Surrogate-model predictions

ML-hybrid DFT (HSE06) gives a complex of S-site Br and S-site F (Br_S–F_S) in molybdenite (moly disulfide) (P6_3/mmc, hexagonal) a binding energy for Br_S^+1 + F_S^-1 → (Br_S–F_S)^0 (energy released on pairing) of 0.69 eV. ML-hybrid DFT (HSE06) predicts that a complex of Al-site Si and Al-site Sn (Si_Al–Sn_Al) in α-aluminum(III) oxide (R-3c, rhombohedral) has a binding energy for Si_Al^+1 + Sn_Al^-1 → (Si_Al–Sn_Al)^0 (energy released on pairing) of 0.69 eV.